These calculated values have been blurred a little, so none is exact

1. monoclinic HfO2 [P21/c], interstitial H next to interstitial N: approximate HSE06 (remark: H_i–N_i can rearrange into a lower defect) transition level above valence band (+4/+3) 0.6 eV
2. 4H-SiC, interstitial O as a nearest neighbour of interstitial O: approximate HSE06 (0/-2) level measured from the valence band maximum 2.38 eV
3. hexagonal GaN, C_N-Li_Ga pair: approximate HSE06 (remark: C_N–Li_Ga(+5) can rearrange into a lower defect; C_N–Li_Ga(+5) may not be converged; C_N–Li_Ga(+3) can rearrange into a lower defect; C_N–Li_Ga can rearrange into a lower defect) location of ε(+5/+3) above the valence band edge 0.02 eV
4. β-Ga2O3, complex of hafnium at a gallium site and zinc replacing a gallium atom: approximate HSE06 +1/0 thermodynamic level (from VBM) 0.24 eV
5. bixbyite Y2O3, empty O lattice site in the first coordination shell of the V_Y defect: approximate HSE06 (remark: at or just beyond a band edge in HSE06) transition level above valence band (-3/-4) 5.26 eV
6. α-Al2O3, C_O-N_O complex: approximate HSE06 +2/+1 level, VBM-referenced 3.21 eV
7. HfZrO4 [Pc], single H interstitial adjacent to one Ta atom in place of a host Hf atom, an ordered alloy: approximate HSE06 (remark: some electrons of Ta_Hf–H_i(-5) may be the host's own; Ta_Hf–H_i(-5) may not be converged; some electrons of Ta_Hf–H_i(-6) may be the host's own; Ta_Hf–H_i(-6) may not be converged; the host may rearrange around Ta_Hf–H_i(-6)) transition level above valence band (-5/-6) 5.88 eV